All values below are estimates from a machine-learned model of what the named method would give, not calculations or measurements. Some random noise has been added.

The estimated DFT-HSE06 functional places the binding energy (positive if they attract) (between neutral defects) for a complex of a Fe interstitial and a Sc interstitial in alpha-quartz silicon dioxide (P3$_2$21, no. 154) at about 1.1 eV.
Here the E_bind (isolated defects minus complex) for neutral defects for the complex formed by a substitutional nitrogen impurity at the arsenic site and ruthenium at an interstitial site in zinc blende aluminum arsenide is given by estimated DFT-HSE06 as 1.3 eV.
For a system consisting of one vanadium atom in an interstitial position held at a cluster of four N substituted next to a vacancy in silicon-I, the estimated DFT-HSE06 attachment energy (one extra neutral interstitial joining a neutral cluster, positive if bound) is about 0.4 eV.
If you need the incremental interstitial binding energy for a vacant site bordered by one B in substitutional positions in diamond-cubic Ge (Fd-3m) with the nickel interstitial attached (remark: all defects neutral), estimated DFT-HSE06 gives 3.51 eV.
The estimated DFT-r2SCAN prediction for the work of separation (relaxed, with the impurity staying on whichever surface gives the lower energy) of Re(0001) deposited over an amount of fluorine equivalent to 1/2 ML on anti-anatase-type Mo2N(001) (remark: not checked against measurements) is 0.8 J m-2.
Going by estimated DFT-HSE06, the binding energy (positive if they attract) (between neutral defects) for Ag in an interstitial position next to C in an interstitial position in B3 AlAs should be 1.71 eV.
Here the pairing energy (positive = bound) for neutral pair from neutral constituents for Na_Si-Co_i in zinc-blende silicon carbide is given by estimated DFT-HSE06 as about 2.85 eV.
Density functional theory with estimated r2SCAN+rVV10 puts the separation energy per unit area (after relaxation, impurity kept on the side that minimizes the energy) for NiAl(110) deposited over 8.8 atoms of titanium per square nanometre on anti-CdI2-type Ta2C(01-12) (remark: this method has passed no lab check, and failed one on pairs that react) at 3.71 J m-2.
